Estimates, from a fitted model

One useful number: Mg2H4C3O10 has an ML-estimated static dielectric constant of 5.5.
SrCl1.98Hg0.02H12O6 has an ML-estimated ε_0 of approximately 6.2.